According to ML-r2SCAN+rVV10, the Ge_Sn–Sn_Ge double antisite in rhombohedral ordered Sn0.25Ge0.75Te in #160 (charge: 0) has a site-exchange energy for two neighboring atoms of -0.11 eV. At the ML-r2SCAN+rVV10 level, the In_Sb–Sb_In double antisite in monoclinic In3Si2Sb3As4Se23 in #5 (charge: 0) shows a site-exchange energy for two neighboring atoms of 0.26 eV. At the ML-r²SCAN level, the Ir_Nb–Nb_Ir double antisite in cubic Ir3Nb in #221 (charge: 0) shows a site-exchange energy for two neighboring atoms of 3.78 eV. At the ML-r²SCAN level, the Ca_Sr–Sr_Ca double antisite in triclinic SrCaSi3O8 in #2 (charge: 0) shows a site-exchange energy for two neighboring atoms of 0.25 eV.